Properties predicted by machine learning for possibly hypothetical materials.

Task: estimate the ML-r2SCAN+U result for Ca4Zn2SnMoO12 (I-42d).
Answer: bulk modulus B_0 125 GPa

Task: estimate the ML-r2SCAN result for TiNbZn (Fmm2, No. 42).
Answer: enthalpy of formation -0.11 eV per atom

Task: estimate the ML-r2SCAN result for FrBC2O6 (001) (C2, No. 5).
Answer: ionization potential (IP) 5.55 eV

Q: What does ML-HSE06 give for CsUTaO6 (Imma, No. 74)?
A: The estimated bandgap energy is 3.64 eV.

Q: What does ML-r2SCAN give for AmVO4 (210) (I41/amd, No. 141)?
A: The ionization potential (IP) is 5.65 eV.

Task: estimate the ML-r2SCAN result for a-Ni-C-B-Se (15 at.% C, 14 at.% B and 13 at.% Se, balance Ni) (remark: a learned potential made the glass).
Answer: density 7.07 g/cm^3

Q: What does ML-r2SCAN+U give for F2CrHfO6 (I41/amd, No. 141)?
A: The enthalpy of formation is -2.28 eV per atom.

Q: What does ML-r2SCAN+rVV10 give for MoB2Se4 (0001) (R-3m, No. 166)?
A: The ionization potential (IP) is 5.16 eV.

Task: estimate the ML-r2SCAN+rVV10 result for Zn3V3Ga2P2S6 (110) (I-42m, No. 121).
Answer: surface energy σ 0.91 J/m²

Task: estimate the ML-r2SCAN result for Cu2CoO4 (112) (I41/a, No. 88).
Answer: ionization potential (IP) 6.07 eV

Q: What does ML-r2SCAN give for C8H4N2 (P21/c, No. 14)?
A: The lattice contribution to the thermal conductivity at room temperature (directional average, single isotope per element, r2SCAN + BTE) is 2.62 W/mK.

Q: What does ML-r2SCAN+rVV10 give for an AuAl2(111) contact to single-layer Bi2Se3?
A: The W_ad (unrelaxed) is 0.94 J/m².